{"formula": "RbBSe3", "sg": "P21/c, monoclinic", "case": "Se-site N", "xc": "ML-r²SCAN+rVV10 with HSE06 band edges", "remark": "further charges may be stable", "transition level above valence band (0/-1) [eV]": 0.89}
{"formula": "ferroelectric orthorhombic ZrO2", "case": "O-site Ni", "xc": "ML-r²SCAN with HSE06 band edges", "remark": "further charges may be stable", "transition level above valence band (0/-1) [eV]": 3.78}
{"formula": "CdZnGe2P4", "sg": "I-4, tetragonal", "case": "Zn-site Li", "xc": "ML-HSE06", "remark": "further charges may be stable", "transition level above valence band (0/-1) [eV]": 0.02}
{"formula": "InSbO4", "sg": "P21/c, monoclinic", "case": "In-site Co", "xc": "ML-HSE06", "remark": "further charges may be stable", "transition level above valence band (0/-1) [eV]": 1.86}